Estimated by a model fitted to DFT

* 4H-carborundum, Si-vacancy-assisted migration of Si-site I, q=-1: ML-estimated r2SCAN meta-GGA migration barrier 4.72 eV
* rutile titanium(IV) oxide, diffusion of interstitial F, q=-1: surrogate r2SCAN meta-GGA migration barrier 0.48 eV
* zincblende cadmium(II) telluride, Cd-vacancy-assisted migration of Cd-site K, q=-3: surrogate r2SCAN meta-GGA migration barrier 1.56 eV
* CaF2 (Fm-3m), W on Ca's site next to interstitial H: estimated HSE06 hybrid DFT binding energy (positive if they attract) (W_Ca(+1) + H_i(0) → W_Ca–H_i(+1)) 2.55 eV
* monoclinic indium gallium zinc oxide (InGaZnO4) (P2/m), Be-Sr pair (Be_Zn–Sr_Zn), ordered arrangement of the alloy atoms: ML-estimated HSE06 hybrid DFT binding energy (positive if they attract) (Be_Zn(0) + Sr_Zn(0) → Be_Zn–Sr_Zn(0)) 0.32 eV
* bixbyite In2O3 (Ia-3), Y on In's site next to interstitial C: estimated HSE06 hybrid DFT (remark: shallow levels aren't counted) transition level below conduction band (+3/+2) 1.22 eV
* wurtzite aluminium nitride (P63mc), Sn-Ti pair (Sn_Al–Ti_Al): estimated HSE06 hybrid DFT binding energy (positive if they attract) (Fermi level at the conduction band's bottom) 0.23 eV
* rhombohedral LaAlO3 (R-3c), Ba on Al's site next to F on O's site: surrogate HSE06 hybrid DFT binding energy (positive if they attract) (Ba_Al(-1) + F_O(+1) → Ba_Al–F_O(0)) 0.67 eV